Task: estimate the ML-r2SCAN+rVV10 with HSE06 band edges result for the Ru(10-11)/single-layer PtS2 contact (remark: this method failed a lab check).
Answer: n-type Schottky barrier 1.4 eV

Task: estimate the ML-r2SCAN+rVV10 with HSE06 band edges result for monolayer GaTe on In(101) (remark: this method failed a lab check).
Answer: n-type Schottky barrier 0.4 eV

Task: estimate the ML-r2SCAN+rVV10 with HSE06 band edges result for the Tl(10-10)/single-layer phosphorene contact (remark: this method failed a lab check).
Answer: n-type Schottky barrier 0.3 eV

Task: estimate the ML-r2SCAN+rVV10 with HSE06 band edges result for monolayer arsenene on Tl(10-10) (remark: this method failed a lab check).
Answer: n-type Schottky barrier 0.5 eV

Q: What does ML-r2SCAN+rVV10 with HSE06 band edges give for monolayer SnSe on Pd(110) (remark: this method failed a lab check)?
A: The n-type Schottky barrier is 0.7 eV.

Q: What does ML-r2SCAN+rVV10 with HSE06 band edges give for monolayer WSSe (S side down) on TiC(100) (remark: this method failed a lab check)?
A: The n-type Schottky barrier is 0.6 eV.

Task: estimate the ML-r2SCAN+rVV10 with HSE06 band edges result for the In(001)/single-layer SnS contact (remark: this method failed a lab check).
Answer: n-type Schottky barrier 0.8 eV

Task: estimate the ML-r2SCAN+rVV10 with HSE06 band edges result for the ZrSiS/single-layer MoSe2 contact (remark: this method failed a lab check).
Answer: n-type Schottky barrier 1.1 eV